Machine-learning estimates (not first-principles results):

Calculations on CaPt6Sr2 in P6/mmm, no. 191 with ML-r²SCAN yield an interband ε2 (1.25 eV) of 17.5.
With ML-r²SCAN, we obtain for Sr2Zn5GaAu8 in P42/mmc an interband ε2 (1.25 eV) of 32.3.
Calculations on Fe2IrNi8 in C2/m, no. 12 with ML-r²SCAN yield an interband ε2 (1.25 eV) of 43.7.
With ML-r²SCAN, we obtain for Al2BeCo3 in P4/mmm, no. 123 an interband ε2 (1.25 eV) of 22.2.
With ML-r²SCAN, we obtain for Co2Nb2NiPtRh2 in Pmmm, no. 47 an interband ε2 (1.25 eV) of 38.0.
With ML-r²SCAN, we obtain for C3Si3Th2V4 in C2/c, no. 15 an interband ε2 (1.25 eV) of 29.8.
With ML-r2SCAN+rVV10, we obtain for AsMg5Te4 in I4, no. 79 an interband ε2 (1.25 eV) of 2.00.
Calculations on BaAu6Sb4 in P-6 with ML-r²SCAN yield an interband ε2 (1.25 eV) of 33.1.
With ML-r²SCAN, we obtain for Sm2Zn17 in P6_3/mmc, no. 194 an interband ε2 (1.25 eV) of 34.3.
Calculations on In7Mg7Ni8Rh8ScZn in Cm, no. 8 with ML-r²SCAN yield an interband ε2 (1.25 eV) of 26.2.
Calculations on silver bismuth sulphide in P4/mmm, no. 123 with ML-r2SCAN+rVV10 yield an interband ε2 (1.25 eV) of 7.6.
Calculations on Y4Zn3Rh in Pmm2 with ML-r²SCAN yield an interband ε2 (1.25 eV) of 28.0.
Calculations on Ca4Pt3Sr2Zn3 in P4/mmm, no. 123 with ML-r²SCAN yield an interband ε2 (1.25 eV) of 21.4.
Calculations on Ba2CaV3RuRh3 in P-6m2 with ML-r²SCAN yield an interband ε2 (1.25 eV) of 26.1.
Calculations on Y2ScP3 in P-3m1 with ML-r²SCAN yield an interband ε2 (1.25 eV) of 11.8.
Calculations on CaGe6Pd4 in I-42m, no. 121 with ML-r²SCAN yield an interband ε2 (1.25 eV) of 28.1.
Calculations on Ag3IrMg3Pd2 in P-62m, no. 189 with ML-r²SCAN yield an interband ε2 (1.25 eV) of 26.3.
With ML-r²SCAN, we obtain for NbPd2Sn2 in P-3m1, no. 164 an interband ε2 (1.25 eV) of 23.5.
Calculations on Al5PtRu6 in P6/mmm, no. 191 with ML-r²SCAN yield an interband ε2 (1.25 eV) of 28.6.
With ML-r²SCAN, we obtain for N2SmU in R-3m, no. 166 an interband ε2 (1.25 eV) of 14.0.
With ML-r²SCAN, we obtain for ordered Na0.5Li1.5B in I4/mmm, no. 139 an interband ε2 (1.25 eV) of 7.9.
Calculations on Au4Ba2GeSi3 in P-4m2, no. 115 with ML-r²SCAN yield an interband ε2 (1.25 eV) of 18.3.
With ML-r²SCAN, we obtain for Ba12HfCdP5 in Fmmm an interband ε2 (1.25 eV) of 8.2.
With ML-r²SCAN, we obtain for Ba3Ir2Ge7 in I4/mmm an interband ε2 (1.25 eV) of 27.2.
With ML-r²SCAN, we obtain for BaGaCu4Sn2 in P-6m2 an interband ε2 (1.25 eV) of 20.5.
With ML-r²SCAN, we obtain for AgIn2PtTi2 in P-6m2, no. 187 an interband ε2 (1.25 eV) of 28.5.
With ML-r²SCAN, we obtain for Ba3Ni10Pd5Si36 in P-4, no. 81 an interband ε2 (1.25 eV) of 23.1.
With ML-r²SCAN, we obtain for Co2LaP in Cmcm, no. 63 an interband ε2 (1.25 eV) of 27.6.
With ML-r²SCAN, we obtain for BiPt7Re2Zn2 in Pbam, no. 55 an interband ε2 (1.25 eV) of 45.7.
Calculations on B12Fe42MoTi3 in Pm, no. 6 with ML-r²SCAN yield an interband ε2 (1.25 eV) of 34.8.
With ML-r²SCAN, we obtain for Mn2NiPtSb8 in P1, no. 1 an interband ε2 (1.25 eV) of 37.9.
Calculations on LaOPTa in Pa-3, no. 205 with ML-r²SCAN yield an interband ε2 (1.25 eV) of 6.1.